Estimates for ideal, clean interfaces

AlB2(10-12) on Sr4P2O(110)
functional: ML-estimated r2SCAN+rVV10
remark: this method failed a lab check: work of separation
interfacial work of separation: 1.35 J/m2

Ta(110)–LiGaO2(010) interface
functional: ML-estimated r2SCAN+rVV10
remark: this method failed a lab check: a work of adhesion's change between two substrates
interfacial work of separation: 2.6 J/m2

CrB(010) on Gd2BiO2(001)
functional: ML-estimated r2SCAN+rVV10
interfacial work of separation: 2.82 J/m2

TiRu(100) on Ir(111)
functional: ML-estimated r2SCAN+rVV10
interfacial work of separation: 5.8 J/m2

Bi2Ru2O7(110) on YPd3(110)
functional: ML-estimated r2SCAN+rVV10
interfacial work of separation: 3.28 J/m2

TmIn3(110) on Ga2AsP(100) [zincblende (110)]
functional: ML-estimated r2SCAN+rVV10
remark: this method failed a lab check: work of separation
interfacial work of separation: 1.43 J/m2

ScSi(111) on Hf3Al3C5(0001)
functional: ML-estimated r2SCAN+rVV10
interfacial work of separation: 2.23 J/m2

Gd3NbO7(111) on ZnCN2(110)
functional: ML-estimated r2SCAN+rVV10
interfacial work of separation: 1.4 J/m2

Fm-3m ZrC(100) on P21/c Pd7Se2(10-1)
functional: ML-estimated r2SCAN+rVV10
interfacial work of separation: 2.66 J/m2

Ho(0001) on Mn2Au(001)
functional: ML-estimated r2SCAN+rVV10
interfacial work of separation: 3.21 J/m2

SrTl(111) on CsCuO(110)
functional: ML-estimated r2SCAN+rVV10
remark: this method failed a lab check: work of separation
interfacial work of separation: 0.68 J/m2

Ni2Ge(100) on LuRh2(100)
functional: ML-estimated r2SCAN+rVV10
interfacial work of separation: 3.38 J/m2

P-6m2 LiPd(10-11) on I-42d CuGaSe2(101)
functional: ML-estimated r2SCAN+rVV10
remark: this method failed a lab check: work of separation
interfacial work of separation: 1.62 J/m2

Pd13Te3(100) on YPt3(100)
functional: ML-estimated r2SCAN+rVV10
interfacial work of separation: 3.17 J/m2

Fddd TiSi2(001) on Im-3m Fe(110)
functional: ML-estimated r2SCAN+rVV10
interfacial work of separation: 4.88 J/m2

Co2MnGe(100) on Pd3Sn(100)
functional: ML-estimated r2SCAN+rVV10
interfacial work of separation: 4.63 J/m2

SrGa4O7(100) on Te(10-10)
functional: ML-estimated r2SCAN+rVV10
interfacial work of separation: 0.44 J/m2

SrAg5(0001) on Zr2N2S(0001)
functional: ML-estimated r2SCAN+rVV10
remark: this method failed a lab check: work of separation
interfacial work of separation: 1.17 J/m2

hexagonal ZnS(10-10) [4H polytype] on Cs2PbCl6(111)
functional: ML-estimated r2SCAN+rVV10
interfacial work of separation: 0.46 J/m2

Mo(110) on CoAsS(120)
functional: ML-estimated r2SCAN+rVV10
remark: this method failed a lab check: work of separation
interfacial work of separation: 2.72 J/m2

IrO2(100) on Ge(110)
functional: ML-estimated r2SCAN+rVV10
remark: this method failed a lab check: work of separation
interfacial work of separation: 2.49 J/m2

Ti2GaN(0001) on NbGe2(0001)
functional: ML-estimated r2SCAN+rVV10
interfacial work of separation: 5.47 J/m2

LaN(100) on ScNiBi(110)
functional: ML-estimated r2SCAN+rVV10
interfacial work of separation: 1.21 J/m2

P4/mmm TaRu(110) on P63/mmc Ru(10-10)
functional: ML-estimated r2SCAN+rVV10
interfacial work of separation: 5.8 J/m2

Ti3AlN(100) on CrN(100)
functional: ML-estimated r2SCAN+rVV10
remark: this method failed a lab check: work of separation
interfacial work of separation: 4.56 J/m2

Fm-3m Pd(110) on P2/c YTaO4(001)
functional: ML-estimated r2SCAN+rVV10
remark: this method failed a lab check: work of separation
interfacial work of separation: 1.28 J/m2

LaZn(110) on TaNi2(112)
functional: ML-estimated r2SCAN+rVV10
interfacial work of separation: 3.36 J/m2

C2/m Ni3Sn4(100) on Pm-3m AuZn(111)
functional: ML-estimated r2SCAN+rVV10
interfacial work of separation: 2.54 J/m2

Rh(110) on HfSi(001)
functional: ML-estimated r2SCAN+rVV10
interfacial work of separation: 4.79 J/m2

Fm-3m Cu(111) on Pnnm CaCl2(100)
functional: ML-estimated r2SCAN+rVV10
remark: this method failed a lab check: work of separation
interfacial work of separation: 0.41 J/m2

R-3c LaCuO3(11-20) on P6/mmm YB2(11-20)
functional: ML-estimated r2SCAN+rVV10
interfacial work of separation: 4.52 J/m2

Mo(110)–polar orthorhombic hafnia-structured HfO2(110) interface
functional: ML-estimated r2SCAN+rVV10
remark: this method failed a lab check: a work of adhesion's change between two substrates
interfacial work of separation: 1.97 J/m2